Within ML-r2SCAN, ScIr8 in I4/mmm is found to have an absorption of a small sphere in water (700 to 1350 nm) of 2.32 μm²/μm³.

CuAcSb2 in I4/mmm was studied in ML-r2SCAN+rVV10, where its absorption of a small sphere in water (700 to 1350 nm) equals 7.38 μm²/μm³.

Within ML-r2SCAN+rVV10, AlMgCu2Te4 in I-42m is found to have an absorption of a small sphere in water (700 to 1350 nm) of 12.8 μm²/μm³.

TiZr2Au9 in P4/mmm was studied in ML-r2SCAN, where its absorption of a small sphere in water (700 to 1350 nm) equals 5.94 μm²/μm³.

Within ML-r2SCAN, YCrPd2P2 in P63/mmc is found to have an absorption of a small sphere in water (700 to 1350 nm) of 6.47 μm²/μm³.

Within ML-r2SCAN, ZnAg4Ca in F-43m is found to have an absorption of a small sphere in water (700 to 1350 nm) of 3.36 μm²/μm³.

Pb4Pd4La in I4/m was studied in ML-r2SCAN+rVV10, where its absorption of a small sphere in water (700 to 1350 nm) equals 5.18 μm²/μm³.

Within ML-r2SCAN, Ag3Al2Si3 in Pmmm is found to have an absorption of a small sphere in water (700 to 1350 nm) of 2.50 μm²/μm³.

Within ML-r2SCAN, AuMn6Mg2 in P-3m1 is found to have an absorption of a small sphere in water (700 to 1350 nm) of 5.33 μm²/μm³.

Within ML-r2SCAN, CdCu2Y2 in Cmmm is found to have an absorption of a small sphere in water (700 to 1350 nm) of 5.74 μm²/μm³.

Within ML-r2SCAN, Ti18CrCu7Ge3Pd3 in P3121 is found to have an absorption of a small sphere in water (700 to 1350 nm) of 4.59 μm²/μm³.

Within ML-r2SCAN+rVV10, IrTiS4 in P2/m is found to have an absorption of a small sphere in water (700 to 1350 nm) of 6.11 μm²/μm³.

Within ML-r2SCAN, Ti4GaSc8 in I4/m is found to have an absorption of a small sphere in water (700 to 1350 nm) of 5.28 μm²/μm³.

Within ML-r2SCAN, La2ZnGa3Sb3Pt13 in P-4m2 is found to have an absorption of a small sphere in water (700 to 1350 nm) of 4.19 μm²/μm³.

Ir4Sn9Co2Hf3 in P3m1 was studied in ML-r2SCAN, where its absorption of a small sphere in water (700 to 1350 nm) equals 5.24 μm²/μm³.

Within ML-r2SCAN+rVV10, ScLaSb2 in R-3m is found to have an absorption of a small sphere in water (700 to 1350 nm) of 4.63 μm²/μm³.

SnPdRhLaSb in P4/nmm was studied in ML-r2SCAN, where its absorption of a small sphere in water (700 to 1350 nm) equals 8.21 μm²/μm³.

AgZn6Pt in P4/mmm was studied in ML-r2SCAN, where its absorption of a small sphere in water (700 to 1350 nm) equals 2.70 μm²/μm³.

Within ML-r2SCAN, CuPd in C2/m is found to have an absorption of a small sphere in water (700 to 1350 nm) of 4.48 μm²/μm³.

VPd4Sc5 in P-43m was studied in ML-r2SCAN, where its absorption of a small sphere in water (700 to 1350 nm) equals 6.57 μm²/μm³.

Within ML-r2SCAN, La2PdIn2 in C2/m is found to have an absorption of a small sphere in water (700 to 1350 nm) of 6.17 μm²/μm³.

Within ML-r2SCAN, Au4GaIn5 in P4/mmm is found to have an absorption of a small sphere in water (700 to 1350 nm) of 1.61 μm²/μm³.

Ba4Ni2In5 in P2/m was studied in ML-r2SCAN, where its absorption of a small sphere in water (700 to 1350 nm) equals 6.74 μm²/μm³.

NbSc7Mg4Ca in I4/mmm was studied in ML-r2SCAN, where its absorption of a small sphere in water (700 to 1350 nm) equals 5.62 μm²/μm³.